{"formula": "NaMn3CrSe5", "sg": "Ama2", "case": "(110) surface", "xc": "ML-DFT (r2SCAN)", "γ_surf [J m-2]": 0.4}
{"formula": "rhombohedral calcium zirconium trioxide", "sg": "R-3", "case": "oxygen vacancy hopping, ion charge: -2, path: the easiest", "xc": "ML-r2SCAN on a learned potential's paths", "diffusion barrier [eV]": 0.9}
{"formula": "orthorhombic Mn3K2I4Br4", "sg": "Pmc2_1", "xc": "ML-r2SCAN+U+rVV10", "estimated band gap Eg [eV]": 3.4}
{"formula": "β-Al0.25Ga1.75O3/β-Al1.25In0.25Ga0.5O3 on β-AlGaO3(010)", "xc": "an ML model of a dielectric-dependent hybrid + spin-orbit coupling", "remark": "this method failed a lab check", "conduction band offset of β-Al1.25In0.25Ga0.5O3 with respect to β-Al0.25Ga1.75O3 [eV]": 0.5}